Machine-learning estimates for possibly hypothetical materials (not first-principles results):

With ML-r2SCAN, we obtain for fluorite-type RaF₂(111) surface a valence band maximum below the vacuum level of 7.37 eV.